Machine-learning estimates, not calculations

Compound; Space group; Case; Functional; Remark; Result
wurtzite AlN; -; C_Al with a neighbouring V_Al carrying total charge -2; ML-estimated r2SCAN; -; migration enthalpy 2.64 eV
bulk 2H-WS2; -; Mo at a site normally held by W as a nearest neighbour of In at a site normally held by W; ML-estimated HSE06; -; binding energy (positive if they attract) (In_W(-1) + Mo_W(0) → In_W–Mo_W(-1)) -0.15 eV
monoclinic Ga2O3; -; Sc on Ga's site next to Zr on Ga's site; surrogate HSE06; -; binding energy (positive if they attract) (Sc_Ga(0) + Zr_Ga(+1) → Sc_Ga–Zr_Ga(+1)) 0.08 eV
zinc-blende ZnTe; -; mobile interstitial Pd [+2]; ML-estimated r2SCAN; -; hopping barrier for long-range diffusion 0.69 eV
Ni; Fm-3m; Cl hopping via vacancies, fcc, on Ni's site, paired with a vacancy of Ni; ML-r2SCAN; -; long-range migration barrier 1.18 eV
SiGe, ordered as zinc blende (the real alloy is random); -; Au on Ge's site next to interstitial Fe; ML-HSE06; shallow levels aren't counted; location of ε(+1/0) above the valence band edge 0.17 eV
zinc-blende GaAs; -; As-site S with an adjacent As vacancy carrying total charge -1; estimated HSE06; -; kinetic barrier to long-range diffusion 2.5 eV
SiC; -; substitutional Mo on the C sublattice diffusing with a C vacancy in charge state -1, 4H; ML-r2SCAN; -; migration barrier 4.01 eV
monoclinic HfO2; -; one Ni atom in an interstitial position immediately neighbouring the F-on-O substitution; estimated HSE06; shallow levels aren't counted; ε(+2/+1) above the valence band maximum 2.94 eV
cubic BN; -; Ge_B-P_B pair; ML-predicted HSE06; -; charge-neutral pair binding energy 0.94 eV
zircon, ZrSiO4; -; zinc in place of one silicon atom beside nitrogen at an oxygen site; estimated HSE06; shallow levels aren't counted; transition level below conduction band (+1/0) 4.33 eV
m-ZrO2; -; nearest-neighbour configuration of B on the Zr sublattice and Sc occupying one Zr site; ML-predicted HSE06; -; binding energy (positive if they attract) (between neutral defects) 1.06 eV
bixbyite In2O3; Ia-3; single O vacancy and the Mo_In substitutional defect side by side; surrogate HSE06; shallow levels aren't counted; +2/+1 level relative to the VBM 2.16 eV
diamond; -; La_C-N_C complex; ML-predicted HSE06; -; binding energy of the complex formed via La_C(-1) + N_C(-1) → La_C–N_C(-2) 2.17 eV
α-quartz SiO2; -; nearest-neighbor pair of interstitial sodium and a sodium atom at an interstitial site; surrogate HSE06; -; binding energy of the pair in charge state +2 -1.08 eV
silicon; -; nearest-neighbour pair of an extra Cu atom between lattice sites and the Si_i defect; ML-HSE06; -; association energy for Cu_i(0) + Si_i(-1) → Cu_i–Si_i(-1) 1.59 eV
hafnon (HfSiO4); -; Mg on Si's site next to P on O's site; ML-predicted HSE06; shallow levels aren't counted; +5/+4 level relative to the VBM 1.42 eV
HfZrO4; Pc; single B atom replacing Hf paired with the Sr_Hf substitutional defect at nearest-neighbour distance, an ordered alloy; surrogate HSE06; -; binding energy of the neutral pair 1.8 eV
β-Si3N4; -; one Fe atom in place of a host Si atom and C on the N sublattice side by side; ML-predicted HSE06; -; energy gain upon C_N(-1) + Fe_Si(-2) → C_N–Fe_Si(-3) -1.62 eV
fluorite-type CaF2; -; diffusion of interstitial vanadium, charge state +2; ML-DFT (r2SCAN); -; migration barrier 2.25 eV
Cu2O; Pn-3m; interstitial nitrogen diffusion, cuprite, charge -3; estimated r2SCAN; -; migration barrier 1.04 eV
Al2O3; C2/m; interstitial F atom with charge +1, θ-phase; ML-predicted r2SCAN; -; migration energy 1.31 eV
ZnS; F-43m; F(i) carrying total charge -1, zinc-blende; estimated HSE06; -; rate-limiting migration barrier 1.11 eV
rutile TiO2; P42/mnm; complex of Se at an O site and a Ni_i interstitial; ML-HSE06; -; association energy for Se_O(0) + Ni_i(+1) → Se_O–Ni_i(+1) 0.15 eV
diamond-cubic Ge; Fd-3m; Co interstitial next to a K_i interstitial; ML-HSE06; shallow levels aren't counted; energy of the +2/0 transition above the valence band top 0.67 eV
GaSb; -; Li_Ga–V_Ga complex in charge state +1, zinc-blende; ML-estimated r2SCAN; -; rate-limiting migration barrier 1.32 eV
CoSi2; Fm-3m; vacancy-assisted As on Co sites (with V_Co), fluorite-type; ML-r2SCAN; -; migration barrier 2.85 eV
InP; -; substitutional La impurity at the In site adjacent to a vanadium interstitial defect; ML-predicted HSE06; -; pairing energy ((La_In–vanadiumᵢ) (q = +2) from La_In (q = 0) + vanadiumᵢ (q = +2), energy cost of separating the pair) 0.23 eV
tetragonal SrTiO3; -; Mo on Ti's site next to interstitial H; ML-predicted HSE06; shallow levels aren't counted; transition level above valence band (+3/+2) 2.66 eV
MgO; Fm-3m; Cd migration by the interstitial mechanism, rock-salt, charge 0; ML-estimated r2SCAN; -; hopping barrier for long-range diffusion 0.84 eV
wurtzite GaN; P63mc; Ga interstitial with a single I atom replacing N as its nearest neighbour; estimated HSE06; shallow levels aren't counted; position of the +5/+3 level above the VBM 1.44 eV
InGaAs2; -; +2 state of the interstitial Ni atom, ordered zinc-blende; ML-predicted r2SCAN; -; diffusion barrier 0.42 eV